# Properties predicted by machine learning for possibly hypothetical materials (not simulated directly)

amorphous Si46Al36Sc18 oxide by ML-HSE06 (remark: a learned potential made the glass) => estimated band gap including tail states 5.60 eV
Li2Ca2Ti6Ge11Ir11 in P-3m1, (10-12) surface by ML-r2SCAN => WF 4.07 eV
MgIn4Te7(101) surface in C2 by ML-r2SCAN => surface energy 0.33 J/m^2
Sr0.4Be0.6O/4H-SiC by ML-r2SCAN with hybrid band edges (remark: a learned potential made the glass; this method failed a lab check) => electron barrier height 0.54 eV
Ag3Sn(021) grown on Nb2B3(010) by ML-r2SCAN+rVV10 (remark: this method failed a lab check) => W_sep 2.98 J/m^2
CuZnMn2O6 in R3 by ML-r2SCAN+U (remark: without LO-TO splitting) => highest Γ-point phonon frequency 653 cm⁻¹
GeSe2 in Fdd2, vanadium replacing Ge by ML-HSE06 (remark: further charges may be stable) => (+/0) CTL above the VBM 0.21 eV
Ca2(N2O4)Br2·2H2O in C2/m, F on O's site by ML-DD-RSH-CAM (remark: further charges may be stable) => (0/-) CTL above the VBM 3.73 eV
CaZn2As2(10-11) grown on Ge(111) by ML-r2SCAN+rVV10 (remark: this method failed a lab check) => W_sep 1.06 J/m^2
Ga0.6875In0.3125As/Ga0.625In0.375P heterojunction on a (001) In0.25Al0.75As substrate by ML-HSE06 + SOC (remark: this method failed a lab check) => conduction-band offset (In0.375Ga0.625P minus In0.3125Ga0.6875As) 0.51 eV
SiO2-Al2O3-B2O3 glass (molar ratio 88.3:6.7:5) by ML-r2SCAN+rVV10 (remark: a learned potential made the glass) => mass density (ρ) 2.21 g cm⁻³
YVReF10 in P21 by ML-r2SCAN => ion-clamped dielectric constant (r²SCAN) 2.48